Estimated by a model fitted to DFT

{"compound": "film of cubic Ir2P(110) on TiO2(100) [P4_2/mnm]", "method": "ML-predicted r2SCAN+rVV10", "remark": "this method failed a lab check: work of separation", "work of separation [J/m²]": 0.73}
{"compound": "Im-3m Ta(110) on I4/mmm Cs2HgO2(001)", "method": "ML-predicted r2SCAN+rVV10", "remark": "this method failed a lab check: work of separation", "work of separation [J/m²]": 0.45}
{"compound": "film of rhombohedral Sb(0001) on tetragonal MoSi2(110)", "method": "ML-predicted r2SCAN+rVV10", "work of separation [J/m²]": 1.64}
{"compound": "film of rhombohedral Bi2Te2S(0001) on cubic PbS(111)", "method": "ML-predicted r2SCAN+rVV10", "work of separation [J/m²]": 0.31}